Surrogate-model predictions

hexagonal MoN(11-20) deposited on orthorhombic LaRh(001) | surrogate r2SCAN+rVV10 | ideal work of separation (W_sep) 2.79 J m⁻²
hexagonal CrSi2(10-10) deposited on tetragonal HfO2(100) | surrogate r2SCAN+rVV10 | ideal work of separation (W_sep) 1.99 J m⁻²
tetragonal Nb21S8(100) deposited on tetragonal BaHBr(001) | surrogate r2SCAN+rVV10 (remark: this method failed a lab check: work of separation) | ideal work of separation (W_sep) 0.61 J m⁻²
hexagonal MoSe2(0001) deposited on tetragonal La2Pd2O5(100) | surrogate r2SCAN+rVV10 | ideal work of separation (W_sep) 0.46 J m⁻²
cubic GaAs(111)B deposited on hexagonal ZnS(0001)A [4H polytype] | surrogate r2SCAN+rVV10 | ideal work of separation (W_sep) 2.17 J m⁻²
orthorhombic Mo2C(101) deposited on cubic LiI(110) | surrogate r2SCAN+rVV10 (remark: this method failed a lab check: work of separation) | ideal work of separation (W_sep) 1.03 J m⁻²
orthorhombic CrB4(001) deposited on hexagonal K3Sb(0001) | surrogate r2SCAN+rVV10 (remark: this method failed a lab check: work of separation) | ideal work of separation (W_sep) 0.81 J m⁻²
tetragonal CaHCl(001) deposited on orthorhombic CaSnO3(100) | surrogate r2SCAN+rVV10 | ideal work of separation (W_sep) 0.36 J m⁻²
hexagonal ScB2(0001) deposited on orthorhombic Cu2HgSiSe4(110) | surrogate r2SCAN+rVV10 (remark: this method failed a lab check: work of separation) | ideal work of separation (W_sep) 2.51 J m⁻²
cubic HfMo2(110) deposited on cubic VIr3(110) | surrogate r2SCAN+rVV10 | ideal work of separation (W_sep) 6.42 J m⁻²
cubic Cr(110) deposited on hexagonal Ti(0001) | surrogate r2SCAN+rVV10 | ideal work of separation (W_sep) 4.12 J m⁻²
P63/mmc C(0001) on P63/m Si3N4(0001) | surrogate r2SCAN+rVV10 (remark: this method failed a lab check: work of separation) | ideal work of separation (W_sep) 0.35 J m⁻²
Ag(111) on Y2SiO5(−111) | surrogate r2SCAN+rVV10 (remark: this method failed a lab check: a work of adhesion's change between two substrates) | separation work 0.8 J m⁻²
monoclinic BiVO4(010) deposited on cubic Cs2ZrCl6(110) | surrogate r2SCAN+rVV10 | ideal work of separation (W_sep) 0.25 J m⁻²
Pm-3m ThRh3(111) on P6/mmm LaZn5(11-21) | surrogate r2SCAN+rVV10 | ideal work of separation (W_sep) 3.18 J m⁻²
Cu(111) on Re-terminated ReB2(0001) | surrogate r2SCAN+rVV10 (remark: this method has passed no lab check, and failed one on pairs that react) | separation work 4.06 J m⁻²
orthorhombic CaTi2O4(010) deposited on rhombohedral B6P(0001) | surrogate r2SCAN+rVV10 (remark: this method failed a lab check: work of separation) | ideal work of separation (W_sep) 3.54 J m⁻²
trigonal MgO2H2(0001) deposited on trigonal CaMg2N2(0001) | surrogate r2SCAN+rVV10 | ideal work of separation (W_sep) 1.01 J m⁻²
Fd-3m MgCu2(110) on Fm-3m GeTe(110) | surrogate r2SCAN+rVV10 (remark: this method failed a lab check: work of separation) | ideal work of separation (W_sep) 1.74 J m⁻²
Pm-3m LaB6(111) on Immm RbO(011) | surrogate r2SCAN+rVV10 (remark: this method failed a lab check: work of separation) | ideal work of separation (W_sep) 0.39 J m⁻²
Fm-3m Ir(100) on Fm-3m CaF2(111) | surrogate r2SCAN+rVV10 (remark: this method failed a lab check: work of separation) | ideal work of separation (W_sep) 0.51 J m⁻²
P-3m1 SrMg2Sb2(10-11) on Fm-3m PbTe(100) | surrogate r2SCAN+rVV10 | ideal work of separation (W_sep) 0.68 J m⁻²
Fd-3m LiZn(110) on P-31m Ta2N(10-10) | surrogate r2SCAN+rVV10 | ideal work of separation (W_sep) 2.8 J m⁻²
hexagonal TaB2(10-12) deposited on W(100) [Im-3m] | surrogate r2SCAN+rVV10 | ideal work of separation (W_sep) 6.4 J m⁻²